Estimates for ideal, clean interfaces

compound & functional & work of separation per unit area [J m⁻²] \\
\hline
PdTe(10$\bar{1}$0) [P6$_{3}$/mmc]/Fe(100) [Im$\bar{3}$m] junction & surrogate r²SCAN+rVV10 & 2.25 \\